Predictions of a model fitted to DFT for real and hypothetical materials.

## MgMn4S8 [P4/mmm], (211) surface
ML-r2SCAN meta-GGA results
work function: 5.59 eV

## Li impurity in Al at T = 800 K
ML-r2SCAN meta-GGA results
grain boundary segregation free energy: -0.21 eV

## Na impurity in Al at T = 500 K
ML-r2SCAN meta-GGA results
grain boundary segregation free energy: -0.82 eV

## KYbO$_2$ (potassium ytterbium oxide) [R$\bar{3}$m, #166], for T = 300 K
ML-r2SCAN meta-GGA results
lattice thermal conductivity without isotope scattering: 10.8 W m⁻¹ K⁻¹

## Cu$_2$C$_5$NH$_4$SF [Pc, #7]
ML-HSE06 hybrid DFT results
estimated E$_g$: 2.47 eV

## intermetallic Ta$_{10}$Nb$_5$HgZn$_2$ [P4/mmm, #123]
ML-r2SCAN meta-GGA results
shear modulus G: 48.3 GPa

## RaCoSi$_3$AgS$_9$(101) surface [Imma, #74], from the bulk band edges
ML-r2SCAN meta-GGA results
ionization potential: 5.60 eV

## junction between β-AlIn$_x$Ga$_{1-x}$O$_3$ (x = 0.25) and β-AlGaO$_3$, strained to β-Ga$_2$O$_3$ (001)
an ML model of a dielectric-dependent hybrid + spin-orbit coupling results
remark: this method failed a lab check
E$_v$(β-AlIn$_{0.25}$Ga$_{0.75}$O$_3$) - E$_v$(β-AlGaO$_3$): -0.03 eV